Output of a DFT surrogate for possibly hypothetical materials (not first-principles results).

At the ML-r²SCAN+rVV10 level, a La2BiO2(103)/Cu2HgSiTe4(001) stack (remark: this method failed a lab check) shows a separation work of 0.75 J/m^2.
At the ML-r²SCAN+rVV10 level, a Ti2C(111)/GdGaO3(100) stack (remark: this method failed a lab check) shows a separation work of 3.63 J/m^2.
At the ML-r²SCAN+rVV10 level, Fm-3m CsF(100) on Pm-3m LaMg(100) (remark: this method failed a lab check) shows a separation work of 0.76 J/m^2.
According to ML-r²SCAN+rVV10, a TiAl3(101)/AgScSe2(10-10) stack, coincidence cell 2 (remark: this method failed a lab check) has a separation work of 1.85 J/m^2.
At the ML-r²SCAN+rVV10 level, a Li(110)/NaAlF4(010) stack (remark: this method failed a lab check) shows a separation work of 0.25 J/m^2.
At the ML-r²SCAN+rVV10 level, a Pd2Si(10-10)/PbZrO3(001) stack (remark: this method failed a lab check) shows a separation work of 1.62 J/m^2.
At the ML-r²SCAN+rVV10 level, a NdCd(111)/hexagonal MoS2(0001) stack (remark: this method failed a lab check) shows a separation work of 1.21 J/m^2.
According to ML-r²SCAN+rVV10, P-3m1 BaMg2P2(0001) on Ia-3 Lu2O3(100) (remark: this method failed a lab check) has a separation work of 1.63 J/m^2.